Estimated by a model fitted to DFT

Crystal  Method  Remark  Work of separation W_sep [J m⁻²]
C2/m CuAl(11-2) on Im-3m Li(110)  ML-r2SCAN+rVV10  -  1.91
W(110) (Im-3m)/tetragonal CrO2(110) interface  ML-r2SCAN+rVV10  -  2.77
tetragonal Y2BiO2(001)/orthorhombic Bi2GeO5(100) interface  ML-r2SCAN+rVV10  this method failed a lab check: work of separation  2.99
hexagonal Zr(0001)/orthorhombic CsS(011) interface  ML-r2SCAN+rVV10  this method failed a lab check: work of separation  1.89